Estimates for ideal, clean interfaces

Q: What does ML-r2SCAN+rVV10 give for P63/mmc NiAs(10-10) on Pnma Ir2Si(010)?
A: The work of interfacial separation is 2.43 J/m2.

Task: estimate the ML-r2SCAN+rVV10 result for Fm-3m CoSi2(110) on Fm-3m Pt(110).
Answer: work of interfacial separation 4.62 J/m2

Q: What does ML-r2SCAN+rVV10 give for Fd-3m LuRh2(100)/P6_3/mmc Zr(10-10)?
A: The work of interfacial separation is 4.73 J/m2.

Task: estimate the ML-r2SCAN+rVV10 result for I-43d Y2C3(100)/P4/nmm PbClF(001) (remark: this method failed a lab check: work of separation).
Answer: work of interfacial separation 1.27 J/m2

Q: What does ML-r2SCAN+rVV10 give for P6/mmm TaB2(10-12)/P6_3/mmc Sm(0001)?
A: The work of interfacial separation is 3.44 J/m2.

Q: What does ML-r2SCAN+rVV10 give for R-3m As(0001)/P6_3/mmc LiO(10-10) (remark: this method failed a lab check: work of separation)?
A: The work of interfacial separation is 0.3 J/m2.

Q: What does ML-r2SCAN+rVV10 give for F-43m TmNiSb(110)/P6_3/mmc SrCuAs(10-10)?
A: The work of interfacial separation is 1.41 J/m2.

Q: What does ML-r2SCAN+rVV10 give for Fm-3m TiN(100)/Fd-3m LuRh2(100)?
A: The work of interfacial separation is 2.11 J/m2.